ML-r2SCAN+rVV10 with HSE06 band edges predicts that Fm-3m TaN(100) on Pnma Sr3GeO(010) (remark: this method failed a lab check) has an n-type SBH of 0.8 eV.